Machine-learning estimates, not calculations

Within ML-predicted HSE06, the nearest-neighbour configuration of the Cu interstitial and Se occupying one Si site in silicon (remark: shallow levels aren't counted) is found to have a transition level below conduction band (+1/0) of 0.25 eV.